Estimates for ideal, clean interfaces

[estimated r²SCAN+rVV10] Pnma NiSi(111) on P63/mmc Hf2S(0001): work of separation (WoS) = 4.7 J/m^2
[estimated r²SCAN+rVV10] Pnma NiSi(111) on Pm-3m MgPd(100): work of separation (WoS) = 3.34 J/m^2
[estimated r²SCAN+rVV10] CuS(0001)/ZrTe3(001) stack: work of separation (WoS) = 0.79 J/m^2
[estimated r²SCAN+rVV10] LaSeF(10-12)/V2MoO8(010) stack: work of separation (WoS) = 1.62 J/m^2
[estimated r²SCAN+rVV10] TlCl(100)/InI(010) stack: work of separation (WoS) = 0.24 J/m^2
[estimated r²SCAN+rVV10] NbRh3(111)/Ti5Al2C3(0001) stack: work of separation (WoS) = 5.2 J/m^2
[estimated r²SCAN+rVV10] PtSe2(0001)/RhSi(111) stack: work of separation (WoS) = 1.76 J/m^2
[estimated r²SCAN+rVV10] I4/mcm Mo2B(001) on Pa-3 CuS2(110): work of separation (WoS) = 4.14 J/m^2
[estimated r²SCAN+rVV10] CoSn(10-10)/Sc2C(01-11) stack: work of separation (WoS) = 2.67 J/m^2
[estimated r²SCAN+rVV10] PbZrO3(001)/BaCu2O2(001) stack: work of separation (WoS) = 2.35 J/m^2
[estimated r²SCAN+rVV10] P4/mmm CoPt(001) on P6/mmm TiB2(10-11): work of separation (WoS) = 4.51 J/m^2
[estimated r²SCAN+rVV10] PdGa(110)/CsPbF3(100) stack (remark: this method failed a lab check: work of separation): work of separation (WoS) = 0.64 J/m^2
[estimated r²SCAN+rVV10] I41/amd Mo2N(001) on P42/mnm FeGa3(001) (remark: this method failed a lab check: work of separation): work of separation (WoS) = 3 J/m^2
[estimated r²SCAN+rVV10] GaN(10−10)–Ni(111) interface (remark: this method failed its lab check): interfacial cleavage energy = 2.55 J/m^2
[estimated r²SCAN+rVV10] P63/mmc ZrNi3(10-10) on Pm-3m TbHg(110): work of separation (WoS) = 3.21 J/m^2
[estimated r²SCAN+rVV10] R-3 ZnPdF6(0001) on R-3 MgTiO3(0001): work of separation (WoS) = 1.95 J/m^2
[estimated r²SCAN+rVV10] SrRuO3(010)/TiP2S6(100) stack (remark: this method failed a lab check: work of separation): work of separation (WoS) = 0.64 J/m^2
[estimated r²SCAN+rVV10] TaSi2(0001)/FeNi3(100) stack: work of separation (WoS) = 5.48 J/m^2
[estimated r²SCAN+rVV10] Ir3Si(001)/cubic La(111) stack: work of separation (WoS) = 4.43 J/m^2
[estimated r²SCAN+rVV10] NbAs(103)/FeNi(100) stack: work of separation (WoS) = 2.86 J/m^2
[estimated r²SCAN+rVV10] TaN(10-11) [P-62m]/LaMg3(100) stack: work of separation (WoS) = 2.52 J/m^2
[estimated r²SCAN+rVV10] LaMg2(100)/PdAs2(110) stack: work of separation (WoS) = 2.95 J/m^2
[estimated r²SCAN+rVV10] Sn(100)/RbDyO2(0001) stack (remark: this method failed a lab check: work of separation): work of separation (WoS) = 0.3 J/m^2
[estimated r²SCAN+rVV10] Cmcm ZrSi2(021) on Pnma Ru2Si(100): work of separation (WoS) = 4.74 J/m^2
[estimated r²SCAN+rVV10] CdSnP2(110)/KYS2(10-14) stack: work of separation (WoS) = 0.6 J/m^2
[estimated r²SCAN+rVV10] Mo3Si(111)/MgAu(111) stack: work of separation (WoS) = 2.86 J/m^2
[estimated r²SCAN+rVV10] Pnma Ru4Si3(001) on Fm-3m Ag(110): work of separation (WoS) = 2.8 J/m^2
[estimated r²SCAN+rVV10] YCuO2(11-22)/PbZrO3(001) stack: work of separation (WoS) = 1.44 J/m^2
[estimated r²SCAN+rVV10] CeO2(110)–Nb(110) interface (remark: this method failed a lab check: a work of adhesion's change between two substrates): interfacial cleavage energy = 2.81 J/m^2
[estimated r²SCAN+rVV10] TiN(100)/LaSn3(110) stack: work of separation (WoS) = 0.96 J/m^2
[estimated r²SCAN+rVV10] KNbO3(100)/PrOCl(001) stack: work of separation (WoS) = 0.33 J/m^2
[estimated r²SCAN+rVV10] TlBr(110)/ScAlN2(110) [wurtzite (10-10)] stack: work of separation (WoS) = 1.07 J/m^2